Machine-learning estimates, not calculations

{"compound": "2H-aluminium nitride", "system": "defect pair of Ag on the Al site and Co at an interstitial site", "method": "ML-estimated hybrid DFT (HSE06)", "remark": "shallow levels aren't counted", "(+1/0) level relative to the valence band maximum [eV]": 1.5}
{"compound": "c-elemental silicon", "system": "defect pair of Li at an interstitial site and Mn at an interstitial site", "method": "surrogate hybrid DFT (HSE06)", "remark": "shallow levels aren't counted", "(+2/+1) level relative to the valence band maximum [eV]": 0.62}
{"compound": "monoclinic hafnium(IV) oxide", "space_group": "P2_1/c, No. 14", "system": "defect pair of As on the Hf site and a vacancy on the Hf sublattice", "method": "ML-predicted hybrid DFT (HSE06)", "remark": "shallow levels aren't counted", "(+1/0) level relative to the valence band maximum [eV]": 1.51}
{"compound": "alpha-Al2O3", "space_group": "R-3c", "system": "F on O's site next to Mo on Al's site", "method": "surrogate hybrid DFT (HSE06)", "remark": "shallow levels aren't counted", "(+1/0) level relative to the valence band maximum [eV]": 5.56}
{"compound": "baddeleyite (zirconium(IV) oxide)", "system": "defect pair of a vacancy on the O sublattice and a vacancy on the O sublattice", "method": "ML-estimated hybrid DFT (HSE06)", "remark": "shallow levels aren't counted", "(+4/+3) level relative to the valence band maximum [eV]": 3.44}
{"compound": "alpha-quartz SiO2", "space_group": "P3221", "system": "S on O's site next to interstitial F", "method": "ML-estimated hybrid DFT (HSE06)", "remark": "shallow levels aren't counted", "(+1/0) level relative to the valence band maximum [eV]": 2.8}